Calculated results with some random noise added

| Crystal | Symmetry | System | Theory | Remark | Result |
|---|---|---|---|---|---|
| β-Ga2O3 | - | tin replacing a gallium atom beside substitutional chlorine on the oxygen sublattice | approximate HSE06 | at or just beyond a band edge in HSE06 | position of the +2/0 level above the VBM 4 eV |
| wurtzite GaN | - | one Mg atom in place of a host Ga atom with an empty Ga lattice site as its nearest neighbour | approximate HSE06 | Mg_Ga–v_Ga can rearrange into a lower defect | -2/-3 ionization level above the VBM 1.65 eV |
| cubic BN | - | C on the B site paired with substitutional S on the N sublattice | approximate HSE06 | C_B–S_N(0) can rearrange into a lower defect; C_B–S_N can rearrange into a lower defect | location of ε(+1/0) above the valence band edge 3.94 eV |
| monoclinic HfO2 | - | Ca on Hf's site next to N on O's site | approximate HSE06 | the host may rearrange around Ca_Hf–N_O(+5); Ca_Hf–N_O(+5) may not be converged; the host may rearrange around Ca_Hf–N_O(+4); Ca_Hf–N_O(+4) may not be converged | transition level above valence band (+5/+4) 0.15 eV |
| α-Al2O3 | - | complex of the C-on-O substitution and substitutional C on the O site at nearest-neighbour separation | approximate HSE06 | C_O–C_O(-4) may not be converged; a level of C_O–C_O may be missing | -2/-4 charge-state transition energy above the VBM 6.33 eV |
| silicon | - | In on Si's site next to In on Si's site | approximate HSE06 | - | ε(0/-1) above the valence band maximum 0.73 eV |
| zinc-blende GaAs | - | As_Ga-Be_Ga complex | approximate HSE06 | - | transition level above valence band (0/-1) 1.28 eV |
| hexagonal La2O3 | - | complex of N in place of one O atom and an Y atom occupying a La site | approximate HSE06 | the host may rearrange around N_O–Y_La(+3); the host may rearrange around N_O–Y_La(+2) | thermodynamic +3/+2 level above the valence band 1.48 eV |
| β-Si3N4 | - | Ti on the Si sublattice and the Si monovacancy on neighbouring sites | approximate HSE06 | Ti_Si–v_Si(0) can rearrange into a lower defect; the host may rearrange around Ti_Si–v_Si(0); the host may rearrange around Ti_Si–v_Si(-1); Ti_Si–v_Si can rearrange into a lower defect | transition level above valence band (0/-1) 1.06 eV |
| α-quartz SiO2 | - | C at a Si site | approximate HSE06 | some electrons of C_Si(-2) may be the host's own; the host may rearrange around C_Si(-2) | ε(0/-2) above the valence band maximum 7.47 eV |
| ZrSiO4 | I41/amd | one H atom in an interstitial position and interstitial H on neighbouring sites | approximate HSE06 | - | 0/-2 level, VBM-referenced 5.84 eV |
| diamond | - | interstitial C atom adjacent to S on the C sublattice | approximate HSE06 | the host may rearrange around S_C–C_i(0) | +1/0 thermodynamic level (from VBM) 0.5 eV |